Values estimated by a neural network for real and hypothetical materials:

At the ML-r2SCAN+rVV10 level, the S–Se antisite pair in In4SSe5 (Imma, #74) (charge: 0) shows a swap energy ΔE_swap for two nearby atoms of 0.0 eV.